1. CrPdAl in F-43m: ML-r²SCAN unscreened intraband plasma energy 4.16 eV
2. monoclinic KAlCr$_2$O$_8$ in C2/m, (11$\bar{2}$) face: ML-r²SCAN predicted electronic band gap of the surface 2.22 eV
3. tetragonal TiSn$_2$S$_4$ in P4$_2$/mbc, substitutional C on the Sn site (CSn), at the defect's most favorable μ limit: ML-r2SCAN with HSE06 band edges (remark: further charges may be stable) defect formation energy of the 0 charge state for E$_F$ at the valence band edge 1.91 eV
4. tetragonal ZrCo$_2$Si$_2$ in I4/mmm: ML-r²SCAN arithmetic mean of the phonon frequencies 282 cm⁻¹